ML-HSE06 with spin–orbit coupling gives the Ge/InP interface, (001) orientation, at the in-plane lattice constant of GaSb (remark: this method failed a lab check) an electron barrier from the first layer into the second of 0.40 eV.

ML-r²SCAN predicts that the NaYB8(201) surface (Cmmm, #65) has a surface energy of 1.85 J/m2.